# Surrogate-model predictions (not calculations)

a-Sr-Hf-O (cation ratio Sr:Hf = 72:28); ML-r²SCAN+rVV10 (remark: a learned potential made the glass); E_form: -3.31 eV per atom